ML estimates for real and hypothetical materials:

We ran ML-HSE06 on mercury on the sulfur site in ordered Hg$_{0.5}$Mg$_{0.5}$S [Pna2$_{1}$] (remark: further charges may be stable) and found that its transition level above valence band (+1/0) is 2.00 eV.